Surrogate-model predictions

estimated HSE06 gives the Be_Hf-C_i complex in monoclinic HfO2 (remark: shallow levels aren't counted) a location of ε(-1/-2) above the valence band edge of 4.03 eV.
estimated HSE06 predicts that In replacing an Al atom beside F in place of one O atom in α-Al2O3 (remark: shallow levels aren't counted) has a position of the +1/-1 level above the VBM of 6.59 eV.